Surrogate-model predictions

When C15 HfMo2(110) with an orthorhombic PdSi(011) overlayer is calculated with ML-r2SCAN+rVV10, the work per unit area to separate the interface into two free surfaces is 4.07 J/m².

We ran ML-r2SCAN+rVV10 on orthorhombic Ti3B4(001) with an α-Ga(111) overlayer and found that its work per unit area to separate the interface into two free surfaces is 3.03 J/m².

We ran ML-r2SCAN+rVV10 on Fm-3m Co2FeAl(100) on Pnma MgB4(101) (remark: this method failed a lab check: work of separation) and found that its work per unit area to separate the interface into two free surfaces is 3 J/m².

We ran ML-r2SCAN+rVV10 on P63/mmc NbSe2(0001) on P42/mnm V8N(110) and found that its work per unit area to separate the interface into two free surfaces is 2.72 J/m².

When rhombohedral Ca2AsI(0001) with a trigonal V6C5(0001) overlayer is calculated with ML-r2SCAN+rVV10 (remark: this method failed a lab check: work of separation), the work per unit area to separate the interface into two free surfaces is 0.69 J/m².

We ran ML-r2SCAN+rVV10 on P63/mmc Tm(10-10) on I4/m Nb21S8(110) and found that its work per unit area to separate the interface into two free surfaces is 3.19 J/m².

We ran ML-r2SCAN+rVV10 on P-3m1 MgBr2(0001) on R-3m AgInO2(11-20) and found that its work per unit area to separate the interface into two free surfaces is 0.32 J/m².

When hexagonal TaB2(10-11) with a rhombohedral PdCoO2(01-12) overlayer is calculated with ML-r2SCAN+rVV10, the work per unit area to separate the interface into two free surfaces is 2.18 J/m².

We ran ML-r2SCAN+rVV10 on rhombohedral RbLaO2(10-14) with an A15 Nb3Au(110) overlayer (remark: this method failed a lab check: work of separation) and found that its work per unit area to separate the interface into two free surfaces is 1.31 J/m².

When Pu2C3-type Y2C3(110) with a bcc Nb(100) overlayer is calculated with ML-r2SCAN+rVV10, the work per unit area to separate the interface into two free surfaces is 3.25 J/m².

When NaTl-type LiGa(111) with a tetragonal ZrS(001) overlayer is calculated with ML-r2SCAN+rVV10, the work per unit area to separate the interface into two free surfaces is 0.78 J/m².

When zinc-blende AlSb(110) with a cubic PtAl(110) overlayer is calculated with ML-r2SCAN+rVV10 (remark: this method failed a lab check: work of separation), the work per unit area to separate the interface into two free surfaces is 1.82 J/m².

When tetragonal HfO2(001) with a B2 TiTc(100) overlayer is calculated with ML-r2SCAN+rVV10 (remark: this method failed a lab check: work of separation), the work per unit area to separate the interface into two free surfaces is 1.97 J/m².

When rhombohedral Ga2O3(0001) with a rhombohedral Ca2PI(0001) overlayer is calculated with ML-r2SCAN+rVV10, the work per unit area to separate the interface into two free surfaces is 0.24 J/m².

We ran ML-r2SCAN+rVV10 on cubic SiGe(110) with a perovskite YScO3(001) overlayer and found that its work per unit area to separate the interface into two free surfaces is 2.07 J/m².

We ran ML-r2SCAN+rVV10 on the Pt(001)/Li2SiO3(100) (lithium metasilicate structure) interface (remark: this method failed a lab check: a work of adhesion's change between two substrates) and found that its reversible work per unit area to separate the interface into two free surfaces is 0.63 J/m².

When fcc Al(100) with a CaCu5-type ThIr5(0001) overlayer is calculated with ML-r2SCAN+rVV10, the work per unit area to separate the interface into two free surfaces is 5.52 J/m².

We ran ML-r2SCAN+rVV10 on tetragonal AgLaOS(001) with a tetragonal NbP(001) overlayer (remark: this method failed a lab check: work of separation) and found that its work per unit area to separate the interface into two free surfaces is 2.71 J/m².

We ran ML-r2SCAN+rVV10 on the TiAl(101)/O-terminated PdCoO2(0001) (delafossite structure) interface (remark: this method has passed no lab check, and failed one on pairs that react) and found that its reversible work per unit area to separate the interface into two free surfaces is 4.96 J/m².

We ran ML-r2SCAN+rVV10 on cubic Si(100) with a tetragonal LiOH(001) overlayer and found that its work per unit area to separate the interface into two free surfaces is 0.2 J/m².

When orthorhombic Zr2Se(010) with an AlB2-type ThNi2(0001) overlayer is calculated with ML-r2SCAN+rVV10, the work per unit area to separate the interface into two free surfaces is 3.49 J/m².

We ran ML-r2SCAN+rVV10 on I-4 ZnAl2Se4(100) on P4/nmm SnO(001) and found that its work per unit area to separate the interface into two free surfaces is 0.23 J/m².

We ran ML-r2SCAN+rVV10 on orthorhombic Ag2BaSnS4(001) with a rhombohedral AlF3(10-14) overlayer and found that its work per unit area to separate the interface into two free surfaces is 0.83 J/m².

We ran ML-r2SCAN+rVV10 on P-1 CaGe2O5(100) on P63mc CdSe(11-20) and found that its work per unit area to separate the interface into two free surfaces is 0.43 J/m².